## monoclinic Mo2SmKO8 (space group Cm, monoclinic)
ML-r²SCAN results
phonon free energy F_ph(100 K): 64.8 meV per atom

## Ba8Mg7O22 (space group C2/m)
ML-r²SCAN+U results
phonon free energy F_ph(100 K): 53.6 meV per atom

## orthorhombic CdTl2Te2 (space group Ibam, orthorhombic)
ML-r²SCAN+rVV10 results
phonon free energy F_ph(100 K): -3.2 meV per atom

## rhombohedral Cr3MnCu2S8 (space group R-3m, rhombohedral)
ML-r²SCAN results
phonon free energy F_ph(100 K): 42.7 meV per atom

## trigonal PtMnSO6 (space group P-31c, trigonal)
ML-r²SCAN+U results
phonon free energy F_ph(100 K): 83.4 meV per atom

## tetragonal Fe2MnF6 (space group P4_2/mnm, tetragonal)
ML-r²SCAN+U results
phonon free energy F_ph(100 K): 44.5 meV per atom

## triclinic B16H10CdAs6S2 (space group P-1, triclinic)
ML-r²SCAN+rVV10 results
phonon free energy F_ph(100 K): 148.9 meV per atom

## orthorhombic TbCoCu2O5 (space group Cccm, orthorhombic)
ML-r²SCAN+U results
phonon free energy F_ph(100 K): 59.7 meV per atom

## tetragonal Co2TiGe2 (space group I4/mmm, tetragonal)
ML-r²SCAN results
phonon free energy F_ph(100 K): 34.6 meV per atom

## triclinic NbMgLaSrO6 (space group P1, triclinic)
ML-r²SCAN results
phonon free energy F_ph(100 K): 58.8 meV per atom

## orthorhombic La4As2P (space group Cmcm, orthorhombic)
ML-r²SCAN results
phonon free energy F_ph(100 K): 15.9 meV per atom

## trigonal LaB2O4F (space group P3_2, trigonal)
ML-r²SCAN results
phonon free energy F_ph(100 K): 99.9 meV per atom

## hexagonal Zn2AlTa3 (space group P6/mmm, hexagonal)
ML-r²SCAN results
phonon free energy F_ph(100 K): 29.2 meV per atom

## cubic ZnAl4MgNa2SiO11 (space group F-43m, cubic)
ML-r²SCAN results
phonon free energy F_ph(100 K): 82.1 meV per atom

## monoclinic UBa2Li2Se5 (space group C2/m, monoclinic)
ML-r²SCAN results
phonon free energy F_ph(100 K): 21.2 meV per atom

## monoclinic CuCa2P2O8 (space group C2/m, monoclinic)
ML-r²SCAN+U results
phonon free energy F_ph(100 K): 84.0 meV per atom